Neural-network predictions for known or invented materials (not first-principles results):

ML-DFT (r2SCAN) predicts that Hf7ZrInCu16Ag7 (space group Pmmn) has a ⟨ε_2^inter⟩ (800–2500 nm) of 38.7.
ML-DFT (r2SCAN) predicts that Ta₆MnZn (space group Pm3̄) has a ⟨ε_2^inter⟩ (800–2500 nm) of 64.4.
ML-r2SCAN+rVV10 gives BaZnFeBi2 (space group C2/m) a ⟨ε_2^inter⟩ (800–2500 nm) of 16.6.
ML-r2SCAN+rVV10 predicts that As₃TeSe₂ (space group P3̄m1) has a ⟨ε_2^inter⟩ (800–2500 nm) of 19.1.